## amorphous P-Al-O-N (cation ratio P:Al = 63:37, N/(N+O) = 0.64)
ML-r2SCAN+rVV10 results
remark: a learned potential made the glass
density: 3.02 g/cm³

## Tl2Si2Se5 (C2/c)
ML-r2SCAN+rVV10 results
bulk modulus: 20.8 GPa

## monoclinic PSBr(10-6) surface (P21/c)
ML-r2SCAN+rVV10 results
surface energy: 0.16 J/m²

## hexagonal Li4B3C5 (P63/mmc)
ML-r2SCAN results
phonon-limited resistivity at 300 K: 9.5 μΩ cm

## monoclinic LaInGeSe4 (P21)
ML-r2SCAN+rVV10 results
remark: without LO-TO splitting
highest zone-center phonon: 282 cm⁻¹

## orthorhombic Hf6ZrAl intermetallic (Amm2)
ML-r2SCAN results
plasma frequency: 2.79 eV

## monoclinic potassium silver neptunium sulfide K2Ag2NpS4 (C2/m)
ML-r2SCAN results
predicted band gap: 0.89 eV

## Cs3Sr2PaO6 (C2/m)
ML-r2SCAN results
hole mass: 3.16 m_e

## orthorhombic Sc6Pd5Sn intermetallic (Cmmm)
ML-PBEsol results
phonon-limited resistivity at 300 K: 32.7 μΩ cm

## amorphous Ge16Si18Se29As37
an ML model of a learned potential results
density: 4.05 g/cm³

## I-42d AgInSe2(110) on Pnma GeS(100)
ML-r2SCAN+rVV10 results
remark: this method failed a lab check
work of separation: 0.27 J/m²

## monoclinic AgP3O8 (Pc)
ML-r2SCAN results
formation energy: -1.94 eV per atom

## trigonal Sr2CaLaGaSb4 (P3m1), Ga/La site exchange, charge: 0
ML-r2SCAN results
energy to exchange two nearby atoms: 2.49 eV

## monoclinic potassium lanthanum tantalum oxide KLa2TaO6 (C2/m)
ML-HSE06 results
remark: without LO-TO splitting
highest zone-center phonon: 790 cm⁻¹

## monoclinic ordered Cs1.5K0.5ThSe3 (C2/m), v_Se⁰ center, under selenium-rich conditions
ML-r2SCAN results
formation energy: 4.80 eV

## film of PtTa on amorphous HfO2, interfacial oxygen 4.5 nm⁻²
ML-r2SCAN results
remark: a learned potential made the glass
unrelaxed work of separation: 3.61 J/m²

## monoclinic indium yttrium nitride In3YN4 (Cm)
ML-r2SCANh results
formation energy: -0.46 eV per atom

## Fm-3m Mg2Si(110) on Fm-3m Ar(100)
ML-r2SCAN+rVV10 with HSE06 band edges results
valence offset (film less substrate): 6.92 eV

## orthorhombic Hf2N2O (Immm)
ML-r2SCAN results
hole mass: 0.66 m_e

## SbI3 (01-12) covered by Mn5Ge3 (0001)
ML-r2SCAN+rVV10 with HSE06 band edges results
remark: this method failed a lab check
electron barrier: 0.75 eV

## interface of InxAl1−xAs (x = 0.1875) with Al0.75Ga0.25As0.625Sb0.375, strained to Ge (110)
ML-HSE06+SOC results
remark: this method failed a lab check
hole barrier from the first layer into the second: -0.61 eV

## amorphous SiO2/HfO2 with an oxide layer of Yb
ML-r2SCAN results
remark: a learned potential made the glass; this method failed a lab check; the HfO2 is largely crystalline
threshold shift: -0.253 V

## orthorhombic tungsten rhenium osmium carbide WRe4OsC3 (Cmc21)
ML-r2SCAN results
formation energy: -0.04 eV per atom

## monoclinic scandium tantalum oxide ScTaO4 (C2/c), v_O center
ML-DD-RSH-CAM results
remark: further charges may be stable
transition level above valence band (+1/0): 4.71 eV

## Li2ZnSnTe4 (I-42m), Li on Sn's site
ML-r2SCAN+rVV10 with HSE06 band edges results
remark: further charges may be stable
transition level above valence band (0/-1): 0.49 eV

## orthorhombic calcium zirconium oxide CaZrO3 (Pnma), Ti_Ca center
ML-r2SCAN with HSE06 band edges results
remark: further charges may be stable
transition level above valence band (0/-1): 5.20 eV

## Y5SeS4 (C2/m)
ML-r2SCAN+rVV10 results
shear modulus: 48.4 GPa

## cubic Co4Sb3Rh2(110) surface (F-43m)
ML-r2SCAN results
surface energy: 1.17 J/m²

## Tl2O (0001) covered by BiPO4 (10-10)
ML-r2SCAN+rVV10 with HSE06 band edges results
valence offset (film less substrate): -3.35 eV

## GaP (110) on As2Te3 (001)
ML-r2SCAN+rVV10 results
remark: this method failed a lab check
work of separation: 0.42 J/m²

## orthorhombic hafnium tantalum carbide HfTa2C3 (Immm), C/Ta site exchange, charge: 0
ML-r2SCAN results
energy to exchange two nearby atoms: 13.61 eV

## NbNi3 on GaSb(001)
ML-r2SCAN results
interface energy: 0.79 J/m²